A fitted model's guesses for known or invented materials

amorphous silicon lead calcium oxide (Si0.64Pb0.18Ca0.18O1.64)
functional: ML-r²SCAN+rVV10
remark: a learned potential made the glass
elastic modulus: 56 GPa

non-crystalline GeO2-ZrO2-ZnO-B2O3 (molar ratio 53.8:28.4:16.2:1.5)
functional: ML-r²SCAN+rVV10
remark: a learned potential made the glass
elastic modulus: 85 GPa

amorphous P38Te50Se12
functional: ML-r²SCAN+rVV10
remark: a learned potential made the glass
elastic modulus: 19.3 GPa

a-P24.3B9O52.1N14.7
functional: ML-r²SCAN+rVV10
remark: a learned potential made the glass
elastic modulus: 70 GPa

a-Si17.3La12.1Hf10.9O29.8N29.8
functional: ML-r²SCAN+rVV10
remark: a learned potential made the glass
elastic modulus: 116 GPa

amorphous zirconium tungsten gallium oxide (Zr0.54W0.26Ga0.2O2.16)
functional: ML-r²SCAN+rVV10
remark: a learned potential made the glass
elastic modulus: 90 GPa

a-Se-S-Si (37 at.% S and 8 at.% Si, balance Se)
functional: ML-r²SCAN+rVV10
remark: a learned potential made the glass
elastic modulus: 10.6 GPa

amorphous Nb68B26W6
functional: ML-DFT-r2SCAN
remark: a learned potential made the glass; the modulus is about 15% above a fully relaxed glass's
elastic modulus: 177 GPa

amorphous As9Ge2Sn89
functional: ML-r²SCAN+rVV10
remark: a learned potential made the glass
elastic modulus: 44.5 GPa

a-Zr-N (31 at.% N, balance Zr)
functional: ML-DFT-r2SCAN
remark: a learned potential made the glass; the modulus is about 15% above a fully relaxed glass's
elastic modulus: 143 GPa

non-crystalline Sr0.51Al0.49O0.66N0.39
functional: ML-r²SCAN+rVV10
remark: a learned potential made the glass
elastic modulus: 87 GPa

a-ITO (In:Sn = 74:26)
functional: ML-r²SCAN+rVV10
remark: a learned potential made the glass
elastic modulus: 113 GPa